Surrogate-model predictions

Calculations on a Hf-site vacancy complexed with Se substituting for O in monoclinic hafnium(IV) oxide (space group P2₁/c, #14) with ML-estimated HSE06 yield a pairing energy for (Se_O-V_Hf)•••• formed from Se_O•••• + V_Hf× (energy released on pairing) of 7.69 eV.
Calculations on Ti substituting for Mg complexed with Hf substituting for Mg in magnesium monoxide with ML-HSE06 (remark: shallow levels aren't counted) yield a (2+/+) defect level above the top of the valence band of 5.17 eV.